Estimates for ideal, clean interfaces

Formula & Method & Remark & Work of separation W_sep [J m-2] \\
\hline
P63/mmc Be(10-11) on P4/mmm FePt(101) & ML-predicted r2SCAN+rVV10 & - & 4.4 \\
C2/m MnPS3(001) on P-4m2 InGaAs2(100) [zincblende (110)] & ML-predicted r2SCAN+rVV10 & - & 0.27 \\
RhSi(100)/MnS(100) interface & ML-predicted r2SCAN+rVV10 & this method failed a lab check: work of separation & 1.14 \\
FeNi(001)/Ti5Si3(0001) interface & ML-predicted r2SCAN+rVV10 & - & 3.92 \\